Neural-network predictions for real and hypothetical materials (not simulated directly)

| formula | symmetry | case | theory | remark | result |
|---|---|---|---|---|---|
| Y4Hf3O12 | P-1 | Nb on Hf's site | ML-HSE06 | further charges may be stable | (−1/0) acceptor level above the valence band 4.84 eV |
| KAlF₄ (001)/Ge₂Sb₂Te₅ (0001) junction | - | - | ML-r2SCAN+rVV10 | this method failed a lab check | work of separation per unit area 0.17 J m⁻² |
| Fm-3m Cu(111) on Pnma BaCu2S2(101) | - | - | ML-r2SCAN+rVV10 | this method failed a lab check | work of separation per unit area 1.59 J m⁻² |
| Ga₅Ni₂Y(0 1 1) slab | Immm | - | ML-r2SCAN | - | work function Φ 3.72 eV |
| amorphous In52Sn31Ga9Si8 oxide | - | - | ML-r2SCAN+rVV10 | a learned potential made the glass | mass density 6.33 g/cm^3 |
| LiRb₇C₈O₁₆F₈ | P2₁/m | - | ML-r2SCAN | - | effective mass of holes 28.9 m_0 |
| C₁₄H₂₈MnN₂O₁₂S₂(1 0 2̄) slab | P1̄ | - | ML-r2SCAN+rVV10 | - | valence band maximum below the vacuum level 4.70 eV |
| NaH6TeO6F | R3 | F vacancy | ML-r2SCAN+rVV10 with HSE06 band edges | further charges may be stable | (−1/0) acceptor level above the valence band 3.83 eV |
| Y₂SiI₂ | P3̄m1 | - | ML-HSE06 | - | predicted band gap Eg 0.32 eV |
| CdCu₂SiTeSe₃ | Cm | As dopant on a Cd site | ML-DD-RSH-CAM | further charges may be stable | (−1/0) acceptor level above the valence band 1.34 eV |
| MgRbI₃ | P6₃/mmc | at 300 kelvin | ML-r2SCAN+rVV10 | - | phonon thermal conductivity of the isotopically pure crystal 0.51 W/(m·K) |
| Fm-3m Mg2Ge(111) on R-3c Al2O3(0001) | - | - | ML-r2SCAN+rVV10 with HSE06 band edges | - | valence band offset ΔEv (positive if lower in Al₂O₃) 4.87 eV |
| CrCuBa | P2₁3 | - | ML-r2SCAN | - | free-carrier plasma frequency 1.78 eV |
| amorphous Sb22Ge8Se52Te18 | - | - | ML-r2SCAN | a learned potential made the glass | DC dielectric constant 21.9 |
| PdMnF₆(1 0 1) slab | I4mm | from the bulk band edges | ML-HSE06 | - | valence band maximum below the vacuum level 9.17 eV |
| bilayer YTeBr | - | - | ML-r2SCAN+rVV10 | this method failed a lab check | separation energy per unit area 0.204 J m⁻² |
| BiInO₃/PbSn₀.₅Hf₀.₅O₃ heterojunction grown on Ba₀.₅Pb₀.₅Zr₀.₅Ge₀.₅O₃(001) | - | - | an ML model of a dielectric-dependent hybrid + SOC | this method failed a lab check | conduction band offset ΔEc (positive if lower in BiInO₃) -0.18 eV |
| LiCa2La2Ni2Ag | I4122 | (411) surface | ML-r2SCAN | - | work function Φ 2.70 eV |
| Ta₂B on top of H-terminated diamond (100) | - | - | ML-r2SCAN with HSE06 band edges | this method failed a lab check | Ec − EF at the interface 4.73 eV |
| amorphous SiO2/HfO2 with an oxide layer of 50% Mo and 50% Ca | - | - | ML-r2SCAN | a learned potential made the glass; this method failed a lab check; the HfO2 is largely crystalline | Vth change -0.521 V |
| glassy Te₀.₅₇Sb₀.₂₇Sc₀.₁₆ | - | - | ML-r2SCAN | a learned potential made the glass | DC dielectric constant 33.2 |
| Ge₂FeCoSb₂(0001) slab | R3m | - | ML-r2SCAN | - | DFT-r2SCAN adsorption energy of atomic oxygen 0.78 eV |
| double perovskite MoCaSr₂O₆ | - | H interstitial | ML-r2SCAN with HSE06 band edges | further charges may be stable | (0/+1) donor level above the valence band 3.18 eV |
| ZnTi₆Sb₂ | P6̄2m | - | ML-r2SCAN | - | free-carrier plasma frequency 1.95 eV |
| Mn₂MgO₈(0001) slab | P3̄m1 | from the bulk band edges | ML-r2SCAN | - | valence band maximum below the vacuum level 8.96 eV |
| amorphous Mg95Nb5 oxide | - | - | ML-r2SCAN | a learned potential made the glass | DC dielectric constant 11.0 |
| Ru host with Ni solute at T = 600 K | - | - | ML-r2SCAN | - | free energy of grain boundary segregation -0.38 eV |
| glassy Zr₀.₄₃Ti₀.₄Ba₀.₁₇O₁.₈₃ | - | - | ML-r2SCAN with HSE06's shift | a learned potential made the glass; this method failed a lab check | predicted Tauc band gap 4.47 eV |
| SrCu4In | F-43m | Cu and In on each other's sites, charge: 0 | ML-r2SCAN | - | site-exchange energy for two neighboring atoms 0.56 eV |
| SiC (110) (F4̄3m)/BaAu₂P₄ (001) heterointerface | - | - | ML-r2SCAN+rVV10 with HSE06 band edges | - | valence band offset ΔEv (positive if lower in BaAu₂P₄) -1.21 eV |
| Sn (100)/Ca (110) junction | - | - | ML-r2SCAN+rVV10 | this method failed a lab check | work of separation per unit area 1.81 J m⁻² |
| Tc₂Y₇BaB₅ | Cm | - | ML-r2SCAN | - | shear modulus of elasticity 24.8 GPa |